ML estimates for known or invented materials (not calculations).

ML-r²SCAN predicts that PtMg3Sr2Sb4 [P-4m2] has a Drude plasma energy ħΩ_p of 4.00 eV. ML-r2SCAN+rVV10 predicts that amorphous AlSnZnOx (Al:Sn:Zn = 40:32:28) (remark: a learned potential made the glass) has a formation energy of -2.28 eV per atom. ML-r²SCAN predicts that an In3Ca gate electrode on a-Al2O3, with 4.5 interfacial O atoms per nm² (remark: a learned potential made the glass; this method failed a lab check) has a Φm,eff of 4.17 eV. ML-r²SCAN predicts that an isolated Ba impurity in Ir [Fm-3m] has a solution energy relative to the elemental solute of 5.51 eV.